Estimated by a model fitted to DFT

{"compound": "wurtzite GaN", "space_group": "P63mc", "system": "La_Ga-Ni_i pair", "method": "ML-predicted HSE06", "energy released by the reaction La_Ga(0) + Ni_i(+2) → La_Ga–Ni_i(+2) [eV]": 0.29}
{"compound": "zinc-blende GaAs", "space_group": "F-43m", "system": "nearest-neighbour pair of Na occupying one Ga site and Cu substituting for Ga", "method": "surrogate HSE06", "binding energy (attraction positive) for Cu_Ga(0) + Na_Ga(-1) → Cu_Ga–Na_Ga(-1) [eV]": 0.43}
{"compound": "4H-SiC", "system": "one Be atom in an interstitial position paired with one H atom in an interstitial position at nearest-neighbour distance", "method": "ML-HSE06", "binding energy with the Fermi level at the conduction band's bottom [eV]": 0.57}
{"compound": "cubic Y2O3", "space_group": "Ia-3", "system": "single Si atom replacing O directly beside P on the O sublattice", "method": "ML-estimated HSE06", "binding energy (positive if they attract) (Fermi level at mid-gap) [eV]": 3.3}